Estimates from a network trained on simulations for materials that may not exist:

MgNb2I8Cl2 in C2
functional: ML-r²SCAN+rVV10
estimated band gap: 0.70 eV

NiBe5S6 in P42/mmc, no. 131
functional: ML-r2SCAN
estimated band gap: 0.94 eV